These calculated values have been blurred a little, so none is exact

approximate HSE06 gives a nearest-neighbor pair of a F interstitial and La at a Hf site in monoclinic HfO2 (remark: the host may rearrange around La_Hf–F_i(+1); a lower state of La_Hf–F_i(+1) may be missing; the host may rearrange around La_Hf–F_i(0)) a E(+1/0) − E_VBM of 0.82 eV.

approximate HSE06 gives Ge on Al's site next to Mg on Al's site in α-Al2O3 a position of the +1/0 level above the VBM of 0.23 eV.